Surrogate-model predictions

surrogate r2SCAN+rVV10 run on AlInP2(001) [zincblende (100)] with a Re(0001) overlayer (remark: this method failed a lab check: work of separation) finished: separation work = 2.54 J/m^2
surrogate r2SCAN+rVV10 run on Ru2B3(10-11) with an AlB2(0001) overlayer finished: separation work = 4.04 J/m^2
surrogate r2SCAN+rVV10 run on cubic CuI(110) with a Ca3WO6(001) overlayer finished: separation work = 0.44 J/m^2
surrogate r2SCAN+rVV10 run on Ag(111) with a NbC(100) overlayer finished: separation work = 1.69 J/m^2
surrogate r2SCAN+rVV10 run on Ni3C(11-23) with a LaRh2(100) overlayer finished: separation work = 3.42 J/m^2
surrogate r2SCAN+rVV10 run on BaSiF6(10-10) with a TaAs(001) overlayer (remark: this method failed a lab check: work of separation) finished: separation work = 0.03 J/m^2
surrogate r2SCAN+rVV10 run on Rh(111) with a Li(100) overlayer finished: separation work = 2.94 J/m^2
surrogate r2SCAN+rVV10 run on PrOCl(001) with a Cu3Al(001) overlayer (remark: this method failed a lab check: work of separation) finished: separation work = 0.46 J/m^2
surrogate r2SCAN+rVV10 run on Nb2B3(010) with a Cu(111) overlayer finished: separation work = 3.66 J/m^2
surrogate r2SCAN+rVV10 run on tetragonal GeO2(100) with a Ni2Si(101) overlayer (remark: this method failed a lab check: work of separation) finished: separation work = 1.34 J/m^2
surrogate r2SCAN+rVV10 run on Ti3AlN(110) with a PdCu3(110) overlayer finished: separation work = 4.16 J/m^2
surrogate r2SCAN+rVV10 run on hexagonal GaN(10-10) with a Lu(0001) overlayer (remark: this method failed a lab check: work of separation) finished: separation work = 3.18 J/m^2
surrogate r2SCAN+rVV10 run on Pm-3m NdCd(111) on Fm-3m NaCl(110) (remark: this method failed a lab check: work of separation) finished: separation work = 0.61 J/m^2
surrogate r2SCAN+rVV10 run on film of Rh(001) on Ta2C(0001) (remark: this method has passed no lab check, and failed one on pairs that react) finished: ideal work of separation (W_sep) = 6.83 J/m^2
surrogate r2SCAN+rVV10 run on Lu2Ti2O7(100) with a SrCl2(110) overlayer finished: separation work = 0.9 J/m^2
surrogate r2SCAN+rVV10 run on Pnma SrRuO3(100) on Fm-3m NaCl(110) (remark: this method failed a lab check: work of separation) finished: separation work = 1.11 J/m^2